These calculated values have been blurred a little, so none is exact

alpha-Al2O3 in No. 167, Mg_Al–N_O complex / approximate HSE06 hybrid DFT (remark: Mg_Al–N_O(-2) is lower with its parts further apart) / pair binding energy for Mg_Al⁻ + N_O⁻ ⇌ (Mg_Al-N_O)²⁻ (positive if bound): -0.88 eV
ZB GaAs, Si_As–Si_As complex / approximate HSE06 hybrid DFT / ε(−/2−) − E_v: 0.04 eV
wurtzite GaN in P63mc, Ca on Ga's site next to interstitial Be / approximate HSE06 hybrid DFT / pair binding energy for neutral defects (positive if bound): 4.51 eV
monoclinic Ga2O3, In_Ga–Sn_Ga complex / approximate HSE06 hybrid DFT / pair binding energy for In_Ga⁰ + Sn_Ga⁺ ⇌ (In_Ga-Sn_Ga)⁺ (positive if bound): -0.18 eV
cubic Sc2O3 in No. 206, N_O–Zr_Sc complex / approximate HSE06 hybrid DFT / pair binding energy for N_O⁻ + Zr_Sc⁺ ⇌ (N_O-Zr_Sc)⁰ (positive if bound): 0.46 eV
zinc-blende BAs, vacancy-assisted diffusion of substitutional Al on B sites, q = -3 / approximate r2SCAN meta-GGA (remark: The r2SCAN search in 216 sites also met a path whose top is at only about 3.4 eV) / migration barrier in all three dimensions: 3.24 eV
cubic CaF2, Na_Ca–Va_F complex / approximate HSE06 hybrid DFT / pair binding energy for Na_Ca⁻ + Va_F⁻ ⇌ (Na_Ca-Va_F)²⁻ (positive if bound): -0.92 eV
m-ZrO2, N_O–Nb_Zr complex / approximate HSE06 hybrid DFT / pair binding energy for E_F at midgap (positive if bound): 0.39 eV
monoclinic HfO2 in P21/c, Ba on Hf's site next to Si on Hf's site / approximate HSE06 hybrid DFT (remark: the host may rearrange around Ba_Hf–Si_Hf(0); the host may rearrange around Ba_Hf(0)) / pair binding energy for Ba_Hf⁰ + Si_Hf⁰ ⇌ (Ba_Hf-Si_Hf)⁰ (positive if bound): 1.96 eV
2H-MoS2, C_S–H_i complex / approximate HSE06 hybrid DFT / pair binding energy for neutral defects (positive if bound): 2.98 eV
α-quartz SiO2 in No. 154, C_Si–S_O complex / approximate HSE06 hybrid DFT (remark: C_Si–S_O can rearrange into a lower defect; the host may rearrange around C_Si–S_O(+2)) / pair binding energy for C_Si⁺ + S_O⁺ ⇌ (C_Si-S_O)²⁺ (positive if bound): 1.79 eV
hexagonal La2O3, Hf_La–H_i complex / approximate HSE06 hybrid DFT (remark: a level of Hf_La–H_i(-1) may be missing) / acceptor ionization energy (0/−): 5 eV
wurtzite ZnO in No. 186, Cu_Zn–Va_O complex / approximate HSE06 hybrid DFT / pair binding energy for Cu_Zn⁰ + Va_O⁰ + e⁻ ⇌ (Cu_Zn-Va_O)⁻ (positive if bound): 0.84 eV
ordered Hf0.5Zr0.5O2 in No. 7, Ta_Hf–Va_O complex, an ordered alloy / approximate HSE06 hybrid DFT (remark: some electrons of Ta_Hf–v_O(-5) may be the host's own; Ta_Hf–v_O(-5) may not be converged; some electrons of Ta_Hf(-4) may be the host's own) / pair binding energy for E_F at the CBM (positive if bound): 0.4 eV
diamond cubic Si, Au_Si–F_i complex / approximate HSE06 hybrid DFT / pair binding energy for Au_Si⁰ + F_i⁻ ⇌ (Au_Si-F_i)⁻ (positive if bound): 1.25 eV
zinc-blende GaP in No. 216, Zn_Ga–Va_Ga complex / approximate HSE06 hybrid DFT (remark: the host may rearrange around Zn_Ga–v_Ga(-2); Zn_Ga–v_Ga can rearrange into a lower defect; v_Ga can rearrange into a lower defect) / pair binding energy for Zn_Ga⁻ + Va_Ga⁻ ⇌ (Zn_Ga-Va_Ga)²⁻ (positive if bound): 0.07 eV
rock-salt MgO, Ti interstitial migration, q = +2, unpaired electrons: 2 / approximate r2SCAN meta-GGA (remark: In r2SCAN a form with the displaced host atom further from the guest, or the host further rearranged, lies up to 0.2 eV below the lowest compact form) / migration barrier in all three dimensions: 1.2 eV
cubic InP in No. 216, O_P–Se_P complex / approximate HSE06 hybrid DFT (remark: the host may rearrange around O_P–Se_P(0)) / E_c − ε(2+/0): 0.48 eV
WC-type TaN, vacancy-assisted diffusion of substitutional O on N sites / approximate r2SCAN meta-GGA / migration energy barrier E_m parallel to the (0 0 1) plane: 4.05 eV
bixbyite In2O3 in Ia-3, Ti on In's site next to interstitial H / approximate HSE06 hybrid DFT / pair binding energy for neutral defects (positive if bound): -0.49 eV
anatase TiO2, C interstitial migration, q = +4 / approximate r2SCAN meta-GGA / migration barrier in all three dimensions: 1 eV
BN in P63/mmc, Fe migration by the interstitial mechanism, hexagonal, charge +1, unpaired electrons: 3 / approximate r2SCAN meta-GGA / migration energy barrier E_m parallel to the (0 0 1) plane: 0.25 eV
wurtzite AlN, B_Al–Li_Al complex / approximate HSE06 hybrid DFT / pair binding energy for B_Al⁰ + Li_Al⁰ ⇌ (B_Al-Li_Al)⁰ (positive if bound): 0.59 eV
rutile SnO2 in P42/mnm, Ga on Sn's site next to In on Sn's site / approximate HSE06 hybrid DFT (remark: the host may rearrange around Ga_Sn–In_Sn(0)) / pair binding energy for E_F at the VBM (positive if bound): 0.05 eV
rhombohedral YOF, Ru interstitial migration, q = +2 / approximate r2SCAN meta-GGA (remark: r2SCAN's barrier changed by +0.42 eV from the smaller supercell to the larger, so it may not be converged in the cell's size; In r2SCAN the search met a form with two or more host atoms on other elements' sites, 3.0 eV under the path's top; If the spin changes on the way, to 2 unpaired electrons, the barrier in r2SCAN could be as low as 4.18 eV; If the spin changes on the way, to 2 unpaired electrons, the barrier in HSE06 could be as low as 4.18 eV) / migration energy barrier E_m parallel to the (0 0 1) plane: 5.11 eV
zinc-blende AlAs, Si_Al–Va_As complex / approximate HSE06 hybrid DFT (remark: Si_Al–v_As can rearrange into a lower defect) / pair binding energy for Si_Al⁺ + Va_As⁺ ⇌ (Si_Al-Va_As)²⁺ (positive if bound): 0.03 eV
CuAu-I ordered In0.5Ga0.5As, Be_Ga–Sn_In complex, an ordered alloy / approximate HSE06 hybrid DFT (remark: Be_Ga–Sn_In(0) can rearrange into a lower defect) / pair binding energy for E_F at the VBM (positive if bound): -0.02 eV
zircon-type ZrSiO4, Va_O–Va_Zr complex / approximate HSE06 hybrid DFT / pair binding energy for Va_O²⁺ + Va_Zr²⁻ ⇌ (Va_O-Va_Zr)⁰ (positive if bound): 3.08 eV
4H-SiC in No. 186, Cl substituting for C complexed with vanadium substituting for Si / approximate HSE06 hybrid DFT / donor ionization energy (+/0): 1.21 eV
indium gallium zinc oxide InGaZnO4 in No. 10, Si_Ga–Va_In complex, an ordered alloy / approximate HSE06 hybrid DFT (remark: Si_Ga–v_In can rearrange into a lower defect) / pair binding energy for Si_Ga⁺ + Va_In²⁻ ⇌ (Si_Ga-Va_In)⁻ (positive if bound): 1.25 eV
Si2N2O in No. 36, P_Si–H_i complex / approximate HSE06 hybrid DFT / pair binding energy for neutral defects (positive if bound): 3.59 eV
cuprite Cu2O, Cr interstitial migration, q = +1, unpaired electrons: 5 / approximate r2SCAN meta-GGA (remark: The search reached its limit of time before it had tried every likely hop, so a lower path is likelier than usual; In HSE06, in the smaller cell, the end of a hop relaxed to below the form that HSE06's barrier counts from, so that barrier may be too low by about 0.2 eV) / migration barrier in all three dimensions: 0.72 eV